At the ML-r2SCAN+rVV10 level, Pmmn Cu3Al(100) on I-42d CuInS2(101) (remark: this method failed a lab check) shows a work of separation of 1.29 J/m^2. According to ML-r2SCAN+rVV10, a KZnF3(110)/SrCN2(01-12) junction (remark: this method failed a lab check) has a work of separation of 0.97 J/m^2. According to ML-r2SCAN+rVV10, a NdPdBi(110)/SrS(100) junction, coincidence cell 2 (remark: this method failed a lab check) has a work of separation of 0.72 J/m^2. According to ML-r2SCAN+rVV10, an Ir(100)/Mg3NF3(100) junction (remark: this method failed a lab check) has a work of separation of 1.70 J/m^2. According to ML-r2SCAN+rVV10, a CdF2(110)/SrMg2As2(0001) junction (remark: this method failed a lab check) has a work of separation of 1.64 J/m^2. According to ML-r2SCAN+rVV10, Pm-3m MgAg(100) on P63/m Si3N4(10-10) (remark: this method failed a lab check) has a work of separation of 2.38 J/m^2. According to ML-r2SCAN+rVV10, a HfSi2(010)/rhombohedral Ga2O3(0001) junction, coincidence cell 2 (remark: this method failed a lab check) has a work of separation of 2.21 J/m^2. According to ML-r2SCAN+rVV10, an AuSn4(010)/Ti3SiC2(0001) junction (remark: this method failed a lab check) has a work of separation of 3.12 J/m^2. At the ML-r2SCAN+rVV10 level, P3121 GaAsO4(0001) on I-4 Cu2ZnSnS4(100), fit 2 (remark: this method failed a lab check) shows a work of separation of 0.82 J/m^2. At the ML-r2SCAN+rVV10 level, a hexagonal La(0001)/Ga2Se3(010) junction (remark: this method failed a lab check) shows a work of separation of 2.34 J/m^2. According to ML-r2SCAN+rVV10, a Ge4As2Te7(0001)/As2Te3(001) junction (remark: this method failed a lab check) has a work of separation of 0.32 J/m^2. At the ML-r2SCAN+rVV10 level, Pm-3n Mo3Si(110) on Pnma LaGaO3(110), fit 3 (remark: this method failed a lab check) shows a work of separation of 2.49 J/m^2.